Neural-network predictions (not first-principles results).

According to ML-r²SCAN, V_O^{0} in RbPd3O6 (space group C2/m) (O-rich) has a formation energy of 1.3 eV.
At the ML-r2SCAN+rVV10 level, V_Cd^{0} in CdGa2I6 (space group R3) (Cd-rich) shows a formation energy of 1.9 eV.
According to ML-r²SCAN, V_Ba^{0} in Ba2CaO3 (space group Fddd) (Ba-rich) has a formation energy of 6.8 eV.
According to ML-r²SCAN, a neutral Gd vacancy in GdIr (space group Pm-3m) (Gd-rich) has a formation energy of 3.9 eV.
According to ML-r²SCAN, V_Hf^{0} in Ba8HfPd7O24 (space group I4mm) (Hf-rich) has a formation energy of 13.5 eV.
At the ML-r2SCAN+rVV10 level, a neutral Ag vacancy in K2AgVTe4 (space group Fddd) (Ag-rich) shows a formation energy of 0.9 eV.
At the ML-r²SCAN level, a neutral Pr vacancy in Pr2Ir2Sn (space group C2/c) (Pr-rich) shows a formation energy of 3.1 eV.
According to ML-r²SCAN, a neutral Bi vacancy in Cu2BiSiSe4 (space group Pmn21) (Bi-rich) has a formation energy of 0.1 eV.